Estimated by a model fitted to DFT

Sr on Hf's site next to interstitial Ni in monoclinic HfO2 (P21/c) was studied in ML-estimated HSE06 hybrid DFT (remark: shallow levels aren't counted), where its transition level above valence band (+2/+1) equals 0.58 eV.